Machine-learning estimates, not calculations

| Crystal | Space group | System | Theory | E_bind (isolated defects minus complex) for C_Zr²⁺ + La_Hf⁰ ⇌ (C_Zr–La_Hf)²⁺ [eV] |
|---|---|---|---|---|
| HZO | Pc | C-La pair (C_Zr–La_Hf), an ordered alloy | ML-estimated HSE06 hybrid DFT | 1.38 |